Surrogate-model predictions

* C, +1 state of Cr in interstitial configuration, diamond-cubic: ML-HSE06 migration enthalpy 1.88 eV
* AlAs, Cd(i) in charge state 0, zinc-blende: estimated r2SCAN diffusion barrier 0.87 eV
* zinc-blende ZnTe, Sn(Zn) diffusing via V(Zn) with charge 0: ML-HSE06 migration energy 1.62 eV
* SiC (F-43m), vacancy-mediated sodium diffusion, 3C, on Si's site, paired with a vacancy of Si, charge +1: ML-estimated r2SCAN hopping barrier for long-range diffusion 5.19 eV